Learned estimates of DFT results for known or invented materials

We ran ML-r2SCAN meta-GGA on ScTiIrFe in F4̄3m, No. 216 and found that its plasma frequency is 3.1 eV.
We ran ML-r2SCAN+U on NaSr₂CrF₈ in P2₁/c, No. 14 and found that its average electron effective mass is 24 m_e.
When a Pb₃Ta/a-ZrO₂ stack is calculated with ML-r2SCAN meta-GGA (remark: a learned potential made the glass; this method failed a lab check), the effective work function is 4.2 eV.
We ran ML-r2SCAN meta-GGA on BaCa₃Mg in Pm3̄m, No. 221 and found that its modulus of rigidity is 8 GPa.
When ordered ZnTe₀.₂S₀.₈ in R3m, No. 160 is calculated with ML-r2SCAN+rVV10, the B0 is 74 GPa.
We ran ML-r2SCAN with hybrid band edges on the a-Zr₀.₉Si₀.₁O₂/MoS₂ monolayer interface (remark: a learned potential made the glass; this method failed a lab check) and found that its conduction band discontinuity (Zr₀.₉Si₀.₁O₂ relative to MoS₂) is 1.9 eV.
We ran ML-r2SCAN+rVV10 on P-3m1 Sc2C(01-11) on Aea2 Ge2CN4(100) (remark: this method failed a lab check) and found that its ideal work of separation is 2.7 J/m^2.
We ran ML-r2SCAN meta-GGA on Ti5V7 in P-3m1 and found that its plasma frequency is 2.2 eV.
We ran ML-r2SCAN+rVV10 with HSE06 band edges on tetragonal MgF₂(100) covered by cubic V₃Ge(111) (remark: this method failed a lab check) and found that its Ec − EF at the interface is 2.2 eV.
When Mg₄Be₁₂Te₁₅Se in P1̄, No. 2 is calculated with ML-r2SCAN and r2SCAN+rVV10, the static εr is 8.
We ran ML-r2SCAN+rVV10 on a neutral vacant oxygen site in In₂AgO₃ in P6₃/mmc, No. 194 (O-rich) and found that its defect formation enthalpy ΔHf is 3.1 eV.
We ran ML-r2SCAN+rVV10 on In₇Sn₂Bi₃ in P2/m, No. 10 and found that its plasma frequency is 5.9 eV.
When the Zr(0001)/orthorhombic perovskite-type CaZrO₃(001) interface is calculated with ML-r2SCAN+rVV10 with HSE06 band edges, the Ec − EF at the interface is 0.9 eV.
When LiCrGe2O6 in P21/c is calculated with ML-r2SCAN+U, the average electron effective mass is 3 m_e.
When a PbHfO₃/SrHfO₃ heterostructure (substrate: LaYO₃(001)) is calculated with an ML model of a dielectric-dependent hybrid+SOC (remark: this method failed a lab check), the electron barrier from PbHfO₃ into SrHfO₃ is 1.9 eV.
When a boron antisite on the silver site in GaSi₂Ag₂BS₈ in I4̄, No. 82 is calculated with ML-HSE06 hybrid DFT (remark: further charges may be stable), the charge-state transition level (0/1+) referenced to the VBM is 1.6 eV.
When Ta3Ti on amorphous HfO2 is calculated with ML-r2SCAN meta-GGA (remark: a learned potential made the glass; this method failed a lab check), the effective work function is 3.7 eV.
We ran ML-r2SCAN meta-GGA on Tb₄ZnS₂ in Cmcm, No. 63 and found that its electrical resistivity at 300 K is 97 micro-ohm cm.
When La₂PdPtCu in P2₁/m, No. 11 is calculated with ML-r2SCAN meta-GGA, the modulus of rigidity is 17 GPa.
When Li6Sn2O7 in P-1 is calculated with ML-r2SCAN meta-GGA, the mh is 4 m_e.
When Cl on Te's site in CdZnTe2 in P-4m2 (in the growth that favours it most) is calculated with ML-r2SCAN+rVV10 with HSE06 band edges (remark: further charges may be stable), the defect formation energy at mid-gap is 0.7 eV.
When the (110) surface of Ni2YBiO6 in Fm-3m (from the bulk band edges) is calculated with ML-HSE06 hybrid DFT, the ionization potential is 7.0 eV.
When V₂Rh₃Sn₃ in Pm, No. 6 is calculated with ML-r2SCAN meta-GGA, the B0 is 140 GPa.
When Pb/Sr site exchange in SrPb₃ in R3̄m, No. 166 (charge: 0) is calculated with ML-r2SCAN meta-GGA, the defect formation energy E_form of a closely spaced antisite pair is 1.2 eV.